Estimates, from a fitted model

For each compound: ML-estimated band-gap energy [eV]; ML-estimated Debye characteristic temperature [K]; ML-estimated thermal conductivity k [W/m·K]; ML-estimated atomic volume [Å³]
Eu1 Ga2 O4 (Cccm) is 2.67 377 4.34 14.13